Surrogate-model predictions

ferroelectric orthorhombic HfO2, N–N defect pair (NO–NO) by ML-estimated hybrid DFT (HSE06) (remark: shallow levels aren't counted) -> (3+/4+) level relative to the valence band maximum 1.53 eV
wurtzite GaN, O-for-N substitution paired with a vanadium interstitial defect by surrogate hybrid DFT (HSE06) -> complex binding energy (E_F at the VBM, energy cost of separating the pair) -1.8 eV
4H-SiC (space group P63mc), Ca on Si's site next to interstitial Cr by ML-predicted hybrid DFT (HSE06) -> complex binding energy (Ca_Si[−] + Cr_i[2+] -> (Ca_Si-Cr_i)[+], energy cost of separating the pair) 2.18 eV
diamond cubic Si (space group Fd-3m), N on Si's site next to interstitial Na by ML-predicted hybrid DFT (HSE06) -> complex binding energy (N_Si[0] + Na_i[+] -> (N_Si-Na_i)[+], energy cost of separating the pair) 0.31 eV
monoclinic ZrO2 (space group P21/c), As on O's site next to Ca on Zr's site by estimated hybrid DFT (HSE06) (remark: shallow levels aren't counted) -> (+/3+) level relative to the valence band maximum 2.25 eV
α-Al2O3 (space group R-3c), Sn on Al's site next to interstitial H by ML-hybrid DFT (HSE06) -> complex binding energy (Sn_Al[+] + H_i[+] -> (Sn_Al-H_i)[2+], energy cost of separating the pair) -0.33 eV
bixbyite In2O3 (space group Ia-3), C–Li defect pair (C_O–Li_i) by ML-estimated hybrid DFT (HSE06) -> complex binding energy (Fermi level at the host's own trapped hole's level, energy cost of separating the pair) -1.68 eV